Output of a DFT surrogate

With ML-r2SCAN+rVV10, we obtain for BaF2(111) (Fm-3m) on ZnTe(110) (F-43m) (remark: this method failed a lab check) a work of separation of 0.4 J/m².